* InHgTeI (space group P3m1), (0001)-oriented surface: ML-r2SCAN+rVV10 ionization potential 5.76 eV